# Estimates from a network trained on simulations

Compound & Symmetry & Theory & Remark & Result \\
\hline
YAlO$_{3}$ (001) with a Ru (0001) overlayer & - & ML-r²SCAN+rVV10 & this method failed a lab check & ideal work of separation (W$_{sep}$) 1.7 J m-2 \\
Sc$_{13}$InSi$_{12}$Ni$_{46}$Sn$_{6}$ & No. 156 & ML-r2SCAN & - & ħω_p 1.9 eV \\
Cd$_{2}$Sc$_{3}$SbS$_{8}$ & No. 166 & ML-HSE06 & - & formation energy -1.4 eV per atom \\
amorphous Si$_{0.51}$Al$_{0.49}$O$_{0.736}$N$_{0.679}$ & - & ML-r²SCAN+rVV10 & a learned potential made the glass & Young's modulus E 181 GPa \\
Ca4IrSn & C2/c & ML-r2SCAN & - & formation energy -0.5 eV per atom \\
CrB/ZnTe (110) stack & - & ML-r2SCAN & - & interface energy E$_{int}$ 2.3 J m-2 \\
PAl(BO3)2 & R-3 & ML-r2SCAN & without LO-TO splitting & highest optical phonon frequency at Γ 1350 cm-1 \\
Er$_{2}$Os$_{3}$Ga$_{10}$ & No. 127 & ML-PBEsol & - & resistivity ρ at 300 K 84 μΩ·cm \\
amorphous (SnO$_{2}$)$_{0.78}$(WO$_{3}$)$_{0.13}$(GeO$_{2}$)$_{0.09}$ & - & ML-r²SCAN+rVV10 & a learned potential made the glass & Young's modulus E 107 GPa \\
TmBiTe$_{3}$ & No. 160 & ML-r²SCAN+rVV10 & - & ε$_{s}$ 31 \\
amorphous Sn$_{0.7}$Sc$_{0.3}$O$_{1.168}$N$_{0.454}$ & - & an ML model of a learned potential & - & ρ 4.8 g/cm^3 \\
Fd-3m MgCu2(110) on F-43m HoNiSb(110) & - & ML-r²SCAN+rVV10 & this method failed a lab check & separation work 2.4 J m-2 \\